Surrogate-model predictions

At the estimated HSE06 level, copper at an interstitial site adjacent to sodium at an interstitial site in monoclinic HfO2 shows a complex binding energy (isolated defects minus complex) for neutral pair from neutral constituents of 1.43 eV.

According to ML-estimated HSE06, a sulfur-for-oxygen substitution adjacent to manganese at an interstitial site in monoclinic ZrO2 has a complex binding energy (isolated defects minus complex) for EF = Ev + Eg/2 of 0.36 eV.